Approximate values from a learned model for real and hypothetical materials.

* monolayer WSi2N4 on Pt(111): ML-r2SCAN+rVV10 with HSE06 band edges (remark: this method failed a lab check) n-type Schottky barrier height 1.98 eV
* Sb (0001) contact to single-layer WSe2: ML-r2SCAN+rVV10 with HSE06 band edges (remark: this method failed a lab check) n-type Schottky barrier height 0.60 eV
* monolayer MoSe2 on Cd(10-10): ML-r2SCAN+rVV10 with HSE06 band edges (remark: this method failed a lab check) n-type Schottky barrier height 0.55 eV
* monolayer PtSe2 on TaC(100): ML-r2SCAN+rVV10 with HSE06 band edges (remark: this method failed a lab check) n-type Schottky barrier height 0.58 eV
* Pt3Sn (111) contact to single-layer ZrS3: ML-r2SCAN+rVV10 with HSE06 band edges (remark: this method failed a lab check) n-type Schottky barrier height 0.22 eV
* VN (100) contact to single-layer MoTe2: ML-r2SCAN+rVV10 with HSE06 band edges (remark: this method failed a lab check) n-type Schottky barrier height 0.30 eV
* Pt (100) contact to single-layer PtTe2: ML-r2SCAN+rVV10 with HSE06 band edges (remark: this method failed a lab check) n-type Schottky barrier height 1.00 eV
* monolayer MoSi2N4 on Os(0001): ML-r2SCAN+rVV10 with HSE06 band edges (remark: this method failed a lab check) n-type Schottky barrier height 0.99 eV
* monolayer PtTe2 on Ti(0001): ML-r2SCAN+rVV10 with HSE06 band edges (remark: this method failed a lab check) n-type Schottky barrier height 1.06 eV
* PtTe contact to single-layer PtTe2: ML-r2SCAN+rVV10 with HSE06 band edges (remark: this method failed a lab check) n-type Schottky barrier height 0.79 eV
* Pt3Sn (111) contact to single-layer GaSe: ML-r2SCAN+rVV10 with HSE06 band edges (remark: this method failed a lab check) n-type Schottky barrier height 1.11 eV
* Ni (111) contact to single-layer MoTe2: ML-r2SCAN+rVV10 with HSE06 band edges (remark: this method failed a lab check) n-type Schottky barrier height 0.71 eV
* HfN (100) contact to single-layer ZrSe2: ML-r2SCAN+rVV10 with HSE06 band edges (remark: this method failed a lab check) n-type Schottky barrier height 0.21 eV
* Nb2CS2 contact to single-layer ZrNCl: ML-r2SCAN+rVV10 with HSE06 band edges (remark: this method failed a lab check) n-type Schottky barrier height 1.11 eV
* Pd (100) contact to single-layer SnSe2: ML-r2SCAN+rVV10 with HSE06 band edges (remark: this method failed a lab check) n-type Schottky barrier height 0.15 eV
* Hf (0001) contact to single-layer SnO: ML-r2SCAN+rVV10 with HSE06 band edges (remark: this method failed a lab check) n-type Schottky barrier height 1.60 eV
* Sn (101) contact to single-layer HfS2: ML-r2SCAN+rVV10 with HSE06 band edges (remark: this method failed a lab check) n-type Schottky barrier height 0.28 eV
* RuAl (110) contact to single-layer Bi2Te3: ML-r2SCAN+rVV10 with HSE06 band edges (remark: this method failed a lab check) n-type Schottky barrier height -0.53 eV
* Pt (111) contact to single-layer PtTe2: ML-r2SCAN+rVV10 with HSE06 band edges (remark: this method failed a lab check) n-type Schottky barrier height 1.02 eV
* monolayer Sb2Te3 on ZrSiS: ML-r2SCAN+rVV10 with HSE06 band edges (remark: this method failed a lab check) n-type Schottky barrier height 0.22 eV
* Ca2N contact to single-layer BiOBr: ML-r2SCAN+rVV10 with HSE06 band edges (remark: this method failed a lab check) n-type Schottky barrier height -0.67 eV
* AuAl2 (111) contact to single-layer HfSe2: ML-r2SCAN+rVV10 with HSE06 band edges (remark: this method failed a lab check) n-type Schottky barrier height 0.21 eV
* monolayer MoSSe (S side down) on Au(111): ML-r2SCAN+rVV10 with HSE06 band edges (remark: this method failed a lab check) n-type Schottky barrier height 0.44 eV
* monolayer GeSe on Ag(100): ML-r2SCAN+rVV10 with HSE06 band edges (remark: this method failed a lab check) n-type Schottky barrier height 0.73 eV
* Ga (010) contact to single-layer SnO: ML-r2SCAN+rVV10 with HSE06 band edges (remark: this method failed a lab check) n-type Schottky barrier height 1.64 eV
* ZrSiS contact to single-layer PbI2: ML-r2SCAN+rVV10 with HSE06 band edges (remark: this method failed a lab check) n-type Schottky barrier height 0.59 eV
* TaC (100) contact to single-layer ZrSe3: ML-r2SCAN+rVV10 with HSE06 band edges (remark: this method failed a lab check) n-type Schottky barrier height 0.37 eV
* Rh (100) contact to single-layer MoSe2: ML-r2SCAN+rVV10 with HSE06 band edges (remark: this method failed a lab check) n-type Schottky barrier height 0.90 eV
* Cd (0001) contact to single-layer Sb2Te3: ML-r2SCAN+rVV10 with HSE06 band edges (remark: this method failed a lab check) n-type Schottky barrier height -0.31 eV
* Td-MoTe2 contact to single-layer MoSi2N4: ML-r2SCAN+rVV10 with HSE06 band edges (remark: this method failed a lab check) n-type Schottky barrier height 1.03 eV
* Ir (111) contact to single-layer BiOI: ML-r2SCAN+rVV10 with HSE06 band edges (remark: this method failed a lab check) n-type Schottky barrier height -0.29 eV
* CoSi2 (110) contact to single-layer h-BN: ML-r2SCAN+rVV10 with HSE06 band edges (remark: this method failed a lab check) n-type Schottky barrier height 3.56 eV